CaAcFeMoO6 in No. 7 by ML-r2SCAN+U => energy distance to the next-lowest conduction band with the same spin orientation 0.01 eV